61.8HfO2·33.5TiO2·4.7Lu2O3 glass
functional: ML-r2SCAN
remark: a learned potential made the glass
static dielectric constant: 21.3

amorphous Ti52Cu48 oxide
functional: ML-r2SCAN
remark: a learned potential made the glass
static dielectric constant: 24.3

In6Ge28Si10S56 glass
functional: ML-r2SCAN
remark: a learned potential made the glass
static dielectric constant: 11.9

87BaO·13ZrO2 glass
functional: ML-r2SCAN
remark: a learned potential made the glass
static dielectric constant: 17.8

P0.37Sc0.32Si0.31O1.473N0.368 glass
functional: ML-r2SCAN
remark: a learned potential made the glass
static dielectric constant: 8.5

79.2HfO2·16.7SiO2·4.2La2O3 glass
functional: ML-r2SCAN
remark: a learned potential made the glass
static dielectric constant: 16.6

62.1SiO2·24.2Y2O3·13.7CaO glass
functional: ML-r2SCAN
remark: a learned potential made the glass
static dielectric constant: 10.2

amorphous Si73In27 oxide
functional: ML-r2SCAN
remark: a learned potential made the glass
static dielectric constant: 6.20

Ge18Sb37Se45 glass
functional: ML-r2SCAN
remark: a learned potential made the glass
static dielectric constant: 25.4

Si0.85P0.15O1.335N0.494 glass
functional: ML-r2SCAN
remark: a learned potential made the glass
static dielectric constant: 4.94

amorphous Si44W30Ta26 oxide
functional: ML-r2SCAN
remark: a learned potential made the glass
static dielectric constant: 8.1

amorphous Co68Hf32 oxide
functional: ML-r2SCAN
remark: a learned potential made the glass
static dielectric constant: 16.1

70.1HfO2·15.6Sc2O3·14.3La2O3 glass
functional: ML-r2SCAN
remark: a learned potential made the glass
static dielectric constant: 21.0

Ge0.81Ba0.19O1.081N0.486 glass
functional: ML-r2SCAN
remark: a learned potential made the glass
static dielectric constant: 10.7

Zr0.59Hf0.34Si0.07O0.8N0.8 glass
functional: ML-r2SCAN
remark: a learned potential made the glass
static dielectric constant: 26.6

amorphous Hf76Sc24 oxide
functional: ML-r2SCAN
remark: a learned potential made the glass
static dielectric constant: 19.6

In23As32Te28S17 glass
functional: ML-r2SCAN
remark: a learned potential made the glass
static dielectric constant: 20.6

Ga32Ge6Se62 glass
functional: ML-r2SCAN
remark: a learned potential made the glass
static dielectric constant: 11.2

In31Si55Te14 glass
functional: ML-r2SCAN
remark: a learned potential made the glass
static dielectric constant: 20.4

amorphous La43Fe34Y23 oxide
functional: ML-r2SCAN
remark: a learned potential made the glass
static dielectric constant: 20.6

amorphous Al59Y32B9 oxynitride with 40% N
functional: ML-r2SCAN
remark: a learned potential made the glass
static dielectric constant: 12.8

76Ta2O5·24Y2O3 glass
functional: ML-r2SCAN
remark: a learned potential made the glass
static dielectric constant: 18.7

27.4Al2O3·38.2SiO2·34.4MgO glass
functional: ML-r2SCAN
remark: a learned potential made the glass
static dielectric constant: 7.30

Hf15Ge45S40 glass
functional: ML-r2SCAN
remark: a learned potential made the glass
static dielectric constant: 20.3

Nb24Ge28Se48 glass
functional: ML-r2SCAN
remark: a learned potential made the glass
static dielectric constant: 17.1

28Al2O3·32.2PbO·28TeO2·11.9Bi2O3 glass
functional: ML-r2SCAN
remark: a learned potential made the glass
static dielectric constant: 15.3

88.9ZnO·6.7Al2O3·4.4La2O3 glass
functional: ML-r2SCAN
remark: a learned potential made the glass
static dielectric constant: 13.2

amorphous Te43Ge31Bi13Si13 oxide
functional: ML-r2SCAN
remark: a learned potential made the glass
static dielectric constant: 13.6

68Nb2O5·32K2O glass
functional: ML-r2SCAN
remark: a learned potential made the glass
static dielectric constant: 16.5

amorphous Ge89Zn6B5 oxide
functional: ML-r2SCAN
remark: a learned potential made the glass
static dielectric constant: 5.92

90.7SiO2·6.6Al2O3·2.7B2O3 glass
functional: ML-r2SCAN
remark: a learned potential made the glass
static dielectric constant: 4.00

amorphous Si41Ga38La21 oxynitride with 5% N
functional: ML-r2SCAN
remark: a learned potential made the glass
static dielectric constant: 10.7